Estimates from a network trained on simulations for known or invented materials

We ran ML-r2SCAN+rVV10 with HSE06 band edges on KI(100) [Fm-3m] on GeS(001) [Pnma] and found that its VBM of KI relative to GeS is -1.1 eV.
We ran ML-r2SCAN+rVV10 with HSE06 band edges on InVO4(011) [Cmcm] on ZnS(100) [F-43m] and found that its VBM of InVO4 relative to ZnS is -2.1 eV.
We ran ML-r2SCAN+rVV10 with HSE06 band edges on NdOCl(001) [P4/nmm] on YF3(101) [Pnma] (remark: 4f levels left out) and found that its VBM of NdOCl relative to YF3 is 3.2 eV.
We ran ML-r2SCAN+rVV10 with HSE06 band edges on Sb2Se3(100) [Pnma] on CuCrO2(01-12) [R-3m] and found that its VBM of Sb2Se3 relative to CuCrO2 is 0.1 eV.
When P4/nmm NaMgAs(001) on P21/c La2Si2O7(011) is calculated with ML-r2SCAN+rVV10 with HSE06 band edges, the VBM of NaMgAs relative to La2Si2O7 is 3.2 eV.
We ran ML-r2SCAN+rVV10 with HSE06 band edges on Rb2Te(110) [Fm-3m] on SrWO4(001) [I4_1/a] and found that its VBM of Rb2Te relative to SrWO4 is 3.3 eV.
When TlBiS2(0001) [R-3m] on CaMg2Bi2(0001) [P-3m1] is calculated with ML-r2SCAN+rVV10 with HSE06 band edges, the VBM of TlBiS2 relative to CaMg2Bi2 is -1.2 eV.
We ran ML-r2SCAN+rVV10 with HSE06 band edges on P42/mnm ZnF2(110) on I4/m Ga2Te5(100) and found that its VBM of ZnF2 relative to Ga2Te5 is -3.9 eV.
We ran ML-r2SCAN+rVV10 with HSE06 band edges on SrTiO3(100) [Pm-3m] on AgCoO2(0001) [P6_3/mmc] and found that its VBM of SrTiO3 relative to AgCoO2 is -1.6 eV.
When KPrO2(0001) [R-3m] on Ge(111) [Fd-3m] is calculated with ML-r2SCAN+rVV10 with HSE06 band edges (remark: 4f levels left out), the VBM of KPrO2 relative to Ge is -0.8 eV.
When ZrO2(100) [Pca2_1] on SrS(100) [Fm-3m] is calculated with ML-r2SCAN+rVV10 with HSE06 band edges, the VBM of ZrO2 relative to SrS is -2.1 eV.
We ran ML-r2SCAN+rVV10 with HSE06 band edges on TiO2(101) [P4_2/mnm] on SiO2(10-10) [P3_221] and found that its VBM of TiO2 relative to SiO2 is 1.6 eV.